ML-r2SCAN meta-GGA predicts that η-CMo3Ni3 has a formation energy of -0.05 eV per atom.